Estimated by a model fitted to DFT

surrogate r²SCAN+rVV10 run on R32 Ni3S2(01-12) on R-3m CsICl2(01-12) (remark: this method failed a lab check: work of separation) finished: work of separation = 1.48 J/m²